# Output of a DFT surrogate for materials that may not exist

formula	functional	mass density [g/cm3]
amorphous As22Ge23Se55	an ML model of a learned potential	4.21
amorphous Sr29.6Si8.8Al5.7O55.8	an ML model of a learned potential	3.97
amorphous As49Ta31Sr20 oxide	an ML model of a learned potential	5.09
amorphous germanium-arsenic-tellurium-selenium (21 at.% Ge, 44 at.% As, 6 at.% Te and 29 at.% Se)	an ML model of a learned potential	4.55